This document contains no calculations or measurements, only machine-learned estimates of what each named method would give. Some random noise has been added.

Property: work of separation (relaxed separated slabs minus the joined interface, per unit area, with the impurity on its preferred side); system: MgB-ended aluminium diboride-type MgB2(10-14) covered first with P at a dose of 8.7e14 cm^-2 and then with Al(111) (remark: this method has passed no lab check, and failed one on pairs that react); estimated r2SCAN+rVV10 value: 1.6 J/m².
Applied to Fe(110) bonded to caesium chloride-type RuSi(110) with Cl impurities at 1.1e15 cm⁻² in between (remark: not checked against measurements), estimated r2SCAN gives the work of separation as 0.4 J/m².
Here the relaxed work of separation for V2O5(001) (shcherbinaite structure) coated with Cu(111), with 3/4 ML of Si at the boundary (remark: this method failed a lab check: a work of adhesion's change between two substrates) is given by estimated r2SCAN+rVV10 as 1.25 J/m2.
Evaluating the relaxed adhesion energy (work per area to split the interface, minimized over which surface keeps the impurity) for the interface between Fe(110) and BaO-ended BaTiO3(001) (cubic perovskite structure) containing S at an areal density of 6.3 nm^-2 (remark: not checked against measurements) with estimated r2SCAN gives 0.03 J/m2.
The predicted interfacial work of separation for Au(111) on rutile-type OsO2(110) with C at a dose of 2.1e14 cm^-2 trapped beneath the film (remark: this method has passed no lab check, and failed one on pairs that react), using estimated r2SCAN+rVV10, is 1.1 J/m2.
Density functional theory with estimated r2SCAN+rVV10 puts the film-substrate work of separation (including relaxation, with the impurity remaining on the surface where it is more stable) for a layer of Cu(111) on a substrate of Fe2P-type Pd2Si(10-11) with 5.9 atoms/nm² of O sandwiched between them (remark: this method has passed no lab check, and failed one on pairs that react) at 2.0 J/m2.
What does estimated r2SCAN+rVV10 give for the work of separation (relaxed, with the impurity staying on whichever surface gives the lower energy) of an interface holding H at a dose of 8.9e14 cm^-2 between Zn(0001) and Ti-ended 211 MAX-type Ti2AlC(0001) (remark: this method has passed no lab check, and failed one on pairs that react)? 1.6 J/m².
In the case of the TiAl(101)/β-YF3-type YF3(010) interface with 2.7e14 atoms/cm² of S (remark: this method failed a lab check: a work of adhesion's change between two substrates), the relaxed interfacial work of separation from estimated r2SCAN+rVV10 is 0.34 J/m2.
What does estimated r2SCAN+rVV10 give for the interfacial work of separation of the Os(0001)/NiGe(111) (MnP structure) junction incorporating 0.50 ML of Al (remark: this method has passed no lab check, and failed one on pairs that react)? 2.78 J/m².
Here the separation energy per unit area (after relaxation, impurity kept on the side that minimizes the energy) for the Rh(001)/rutile-type TiO2(110) boundary decorated with 1/4 ML of F (remark: this method failed a lab check: a work of adhesion's change between two substrates) is given by estimated r2SCAN+rVV10 as 1.9 J/m2.
